Estimates for ideal, clean interfaces

LiO(11-20) (P63/mmc) with a SrTiO3(110) (Pm-3m) overlayer was studied in ML-r2SCAN+rVV10, where its work of separation W_sep equals 1.85 J/m2. Al(111) (Fm-3m) with a Nb3S4(10-10) (P63/m) overlayer was studied in ML-r2SCAN+rVV10, where its work of separation W_sep equals 1.58 J/m2. Within ML-r2SCAN+rVV10, R3m BaTiO3(11-20) on Ia-3 Pr2O3(110) is found to have a work of separation W_sep of 1.76 J/m2. AgAlSe2(103) (I-42d) with a KMnF3(111) (Pm-3m) overlayer was studied in ML-r2SCAN+rVV10, where its work of separation W_sep equals 1.16 J/m2. ScNi2(100) (Fd-3m) with a Ti3Se4(10-10) (P63/m) overlayer was studied in ML-r2SCAN+rVV10, where its work of separation W_sep equals 2.23 J/m2. Within ML-r2SCAN+rVV10, GdNbO4(110) (C2/c) with a LiCl(100) (Fm-3m) overlayer is found to have a work of separation W_sep of 0.7 J/m2. Within ML-r2SCAN+rVV10, F-43m ZnSe(110) on F-43m InSb(110) is found to have a work of separation W_sep of 0.28 J/m2. YbSi2(11-21) (P6/mmm) with a Co2FeAl(100) (Fm-3m) overlayer was studied in ML-r2SCAN+rVV10, where its work of separation W_sep equals 4.28 J/m2. Within ML-r2SCAN+rVV10, Au2O3(010) (Fdd2) with a HfSe2(0001) (P-3m1) overlayer is found to have a work of separation W_sep of 0.86 J/m2. Within ML-r2SCAN+rVV10, Sc2C(01-11) (P-3m1) with a Pd3Sn(100) (Pm-3m) overlayer is found to have a work of separation W_sep of 3.33 J/m2. Within ML-r2SCAN+rVV10, TaSi2(10-11) (P6422) with a FePd(101) (P4/mmm) overlayer is found to have a work of separation W_sep of 3.64 J/m2. Within ML-r2SCAN+rVV10, Fm-3m ScS(100) on Pm-3n V3Sb(100) is found to have a work of separation W_sep of 1.78 J/m2.